Q: What does ML-r²SCAN+rVV10 with HSE06 band edges give for a trigonal BeF2 (10-11)/monoclinic As2S3 (010) heterostructure?
A: The valence band offset E_v(BeF2) − E_v(As2S3) is -5.67 eV.

Q: What does ML-DFT-HSE06 give for Br on Se's site in TeSe5 in C2 (remark: further charges may be stable)?
A: The (+/0) thermodynamic transition level above the valence band edge is 0.74 eV.